{"formula": "CuAu-I-type MnPt (001)/cubic CdTe (110)", "xc": "ML-r2SCAN+rVV10 with HSE06 band edges", "remark": "this method failed a lab check", "Schottky barrier height for electrons [eV]": 0.00}
{"formula": "Sr6PdZn2La", "sg": "P2_1/c", "xc": "ML-DFT-r2SCAN", "estimated E_gap [eV]": 0.00}
{"formula": "InAs1−xPx (x = 0.6875)/GaAs1−xPx (x = 0.125) heterojunction on a (001) GaAs substrate", "xc": "ML-HSE06 + SOC", "remark": "this method failed a lab check", "valence band discontinuity ΔEv (positive if higher in InAs0.3125P0.6875) [eV]": 0.00}
{"formula": "SrMgPd2Zn", "sg": "P3", "xc": "ML-DFT-r2SCAN", "incompressibility [GPa]": 64}
{"formula": "rhombohedral perovskite PrAlO3 (01-12)/monoclinic HfSe3 (001)", "xc": "ML-r2SCAN+rVV10 with HSE06 band edges", "remark": "4f levels left out", "valence band discontinuity ΔEv (positive if higher in PrAlO3) [eV]": -0.55}
{"formula": "KNbSiO5", "sg": "P21/c", "xc": "ML-HSE06, on the structure from r2SCAN", "electronic contribution to the relative permittivity at the HSE06 level": 3.32}
{"formula": "Y2HfZr2In", "sg": "Cmcm", "xc": "ML-DFT-r2SCAN", "incompressibility [GPa]": 70}
{"formula": "VTe2/1L-MoTe2 junction", "xc": "ML-r2SCAN+rVV10 with HSE06 band edges", "remark": "this method failed a lab check", "Schottky barrier height for electrons [eV]": 1.02}
{"formula": "Li3HoP2", "sg": "P-3m1", "case": "lithium antisite on the holmium site", "xc": "ML-r2SCAN with HSE06 band edges", "remark": "further charges may be stable; 4f levels left out", "(0/1−) charge transition level above the VBM [eV]": 0.00}
{"formula": "BaAg2GeSe2S2", "sg": "C2", "xc": "ML-DFT-HSE06", "ε_inf": 6.05}
{"formula": "a-Si0.43In0.36B0.13La0.08O0.84N0.584", "xc": "ML-DFT-r2SCAN", "remark": "a learned potential made the glass", "static dielectric constant": 12.7}
{"formula": "amorphous Ti0.6Zr0.4O2 on InGaP2", "xc": "ML-r2SCAN with hybrid band edges, after melting in r2SCAN", "remark": "this method failed a lab check", "conduction band offset (Ti0.6Zr0.4O2 relative to InGaP2) [eV]": 0.81}
{"formula": "Li2Cd3F8", "sg": "C2/m", "xc": "ML-r2SCAN+U", "remark": "without LO-TO splitting", "highest Γ-point phonon frequency [cm^-1]": 494}
{"formula": "calcium metasilicate", "sg": "P2_1/c", "case": "silicon-site tellurium, growth conditions most conducive to defect formation", "xc": "ML-r2SCAN with HSE06 band edges", "remark": "further charges may be stable", "E_form (EF at midgap) [eV]": 2.67}
{"formula": "KNa2MoF6", "sg": "Fm-3m", "xc": "ML-DFT-HSE06", "ε_inf": 1.95}
{"formula": "amorphous Hf69Si31 oxynitride with 10% N", "xc": "ML-r2SCAN with HSE06's shift", "remark": "a learned potential made the glass; this method failed a lab check", "estimated Tauc gap energy ET [eV]": 4.75}
{"formula": "TaC (100)/1L-Bi2Te3 junction", "xc": "ML-r2SCAN+rVV10", "unrelaxed work of separation W_sep [J m-2]": 0.67}
{"formula": "Sr3Li2V3O9", "sg": "P2_12_12", "xc": "ML-r2SCAN+rVV10", "shear modulus G [GPa]": 73}
{"formula": "a-Si0.73Ta0.21Al0.06O1.864N0.14", "xc": "ML-DFT-r2SCAN", "remark": "a learned potential made the glass", "estimated band gap including tail states [eV]": 3.17}
{"formula": "interface between Fe (110) and TaN (10−11) (ε-TaN type)", "xc": "ML-r2SCAN+rVV10", "remark": "this method failed a lab check", "ideal work of separation (W_sep) [J m-2]": 3.72}
{"formula": "BaZrS3", "sg": "Pm-3m", "case": "(211) surface", "xc": "ML-r2SCAN+rVV10", "surface energy γ [J m-2]": 0.76}
{"formula": "amorphous Si86Ti7Al7 oxynitride with 26% N", "xc": "ML-DFT-r2SCAN", "remark": "a learned potential made the glass", "formation energy per atom [eV per atom]": -2.37}
{"formula": "hexagonal Re (10-10)/cubic BaSnO3 (110)", "xc": "ML-r2SCAN+rVV10 with HSE06 band edges", "remark": "this method failed a lab check", "Schottky barrier height for electrons [eV]": -0.53}
{"formula": "Ca3Zr35Al9Zn30", "sg": "I4/mmm", "xc": "ML-DFT-r2SCAN", "shear modulus G [GPa]": 52}
{"formula": "amorphous As88La12 oxide", "xc": "ML-DFT-r2SCAN", "remark": "a learned potential made the glass", "formation energy per atom [eV per atom]": -2.00}
{"formula": "ZrMn2IrO6", "sg": "C2", "case": "V_{O} migration, ion charge: -2, path: the easiest", "xc": "ML-r2SCAN on a learned potential's paths", "E_mig [eV]": 1.03}
{"formula": "Cs6AgI5", "sg": "C2/m", "xc": "ML-r2SCAN+rVV10", "effective mass of holes [m0]": 12.3}
{"formula": "a-W27Ge45Te19Se9", "xc": "ML-r2SCAN with HSE06's shift", "remark": "a learned potential made the glass; this method failed a lab check", "estimated Tauc gap energy ET [eV]": 1.29}
{"formula": "crystalline PtZn on top of a-HfO2", "xc": "ML-DFT-r2SCAN", "remark": "a learned potential made the glass", "unrelaxed work of separation [J m-2]": 1.38}
{"formula": "Bi in Mo at 600 K", "xc": "ML-DFT-r2SCAN", "GB segregation free energy [eV]": -1.64}
{"formula": "AlxGa1−xAs (x = 0.125)/In0.5625Ga0.4375As0.3125P0.6875 heterojunction on a (001) GaAs substrate", "xc": "ML-HSE06 + SOC", "remark": "this method failed a lab check", "conduction band discontinuity ΔEc (positive if higher in In0.5625Ga0.4375As0.3125P0.6875) [eV]": -0.14}
{"formula": "a-P13Te15Se72", "xc": "ML-r2SCAN with HSE06's shift", "remark": "a learned potential made the glass; this method failed a lab check", "estimated Tauc gap energy ET [eV]": 1.13}